- C11H10AgCl3O3 in P2/c: ML-r²SCAN+SOC linear spin-splitting coefficient of the conduction band 0.0000 eV Å
- C18F14Te in C2/c: ML-r²SCAN+SOC linear spin-splitting coefficient of the conduction band 0.0000 eV Å
- BaCeAg2Br8 in P-1: ML-r²SCAN+SOC linear spin-splitting coefficient of the conduction band 0.0000 eV Å
- Sr6Ba6Sb6Se2S in I4/mmm: ML-r²SCAN+SOC linear spin-splitting coefficient of the conduction band 0.0000 eV Å